Neural-network predictions (not calculations):

ML-r2SCAN+U run on Li4VSbO6 (space group C2) finished: predicted least direct gap = 1.6 eV
ML-r2SCAN+U shifted to the HSE06 gap run on CoSnF7 (space group Pnna) finished: refractive index at 589 nm = 1.6
ML-r²SCAN run on lithium beryllium antimonide LiBeSb (space group C2/c) finished: strongest infrared line = 360 cm-1
ML-r2SCAN + SOC run on Ge9H14AgN3Br5 (space group P-1) finished: conduction spin splitting = 0 meV